Please note that all values here are machine-learned estimates of the indicated method's results, not actual calculations or measurements. Some random noise has been added.

Checked the ML-estimated HSE06 neutral-pair binding energy (positive when the pair is more stable than its separate neutral parts) for the 1NN complex of the H_i defect with Ga occupying one Ca site in CaF2 and got 0.8 eV.
Estimated neutral-state binding energy for monolayer MoS2 containing one Fe atom in place of a host Mo atom and a single Cu adatom as nearest neighbours (ML-estimated HSE06): 1.9 eV.
In the ML-estimated HSE06 description of Cl occupying one Sb site in the first coordination shell of substitutional Mg on the Ga site in zinc-blende GaSb, the pair binding energy (neutral charge states, negative if unbound) is 2.0 eV.
Within the ML-estimated HSE06 approximation, the neutral binding energy (referenced to the two isolated neutral defects, positive if pairing is favoured) for a complex of the C-on-O substitution and Al at an interstitial site at nearest-neighbour separation in ZrSiO4 (I41/amd) takes the value 5.49 eV.
